Machine-learned estimates follow: all values approximate what the named method would give, and none is a calculation or measurement. Some random noise has been added.

Method: surrogate HSE06; property: binding energy (positive if they attract) (between neutral defects); structure: a defect pair of Br incorporated on the O sublattice and the Ru interstitial (Br_O–Ru_i) in theta-alumina; value: -0.3 eV.
For interstitial Mo next to interstitial Pt in cubic BAs (F-43m), surrogate HSE06 gives the pair binding energy for neutral pair from neutral constituents (> 0 is attractive) as 1.6 eV.
Using surrogate r2SCAN, we find that the segregation energy (final minus initial energy as the dopant leaves the semiconductor interior for the best interface site) for a substitutional antimony atom at the boundary between Si (110) and a film of Lu (remark: an idealized interface) is about -1.5 eV.
In this work, the best-site segregation energy (interface minus semiconductor interior) for the scandium interstitial at the interface of YSi on SiGe (100) (remark: an idealized interface) at the surrogate r2SCAN level is -2.13 eV.
Modelling a cobalt–zirconium defect pair (Co_Ge–Zr_i) in zinc-blende Si0.5Ge0.5 (ordered alloy) with surrogate HSE06, one finds that the pair binding energy (neutral pair from neutral constituents, positive means attraction) is 2.12 eV.
Surrogate HSE06 Eb (neutral pair from neutral constituents, energy released on pairing) for a substitutional Fe atom paired with an interstitial F atom in Ge: 1.4 eV.
The table lists the surrogate HSE06 binding energy of the complex (neutral defects, > 0 is attractive) for the Cl$_{O}$–Hf$_{i}$ center in wurtzite ZnO as about -1.0 eV.
Surrogate r2SCAN | the Pt (fcc)/SiGe (110) heterointerface hosting the lithium interstitial (remark: an idealized interface) | dopant segregation energy | about -0.9 eV
Surrogate HSE06 binding energy (positive if they attract) (between neutral defects) for Nᵢ–Znᵢ in Si-I: about 1.9 eV.
In the case of an extra zinc atom between lattice sites at the boundary between Si (100) and a film of a-CaO (remark: an idealized interface; a learned potential made the glass), the segregation energy (dopant energy at the best interface site minus that inside the semiconductor) from surrogate r2SCAN is -2.8 eV.
Our surrogate r2SCAN estimate of the bulk-to-interface transfer energy (dopant energy at the best interface site minus that in the semiconductor) for the Pt2Si (ThH2 type)/Si (110) heterointerface hosting substitutional bismuth on the Si site (remark: an idealized interface) is -1.44 eV.
Estimated binding energy E$_b$ (positive if bound) for neutral defects for the Bi-Al pair (Bi$_{\mathrm{In}}$–Al$_{\mathrm{i}}$) in CuAu-type In$_{0.5}$Ga$_{0.5}$As (ordered alloy) (surrogate HSE06): 0.4 eV.
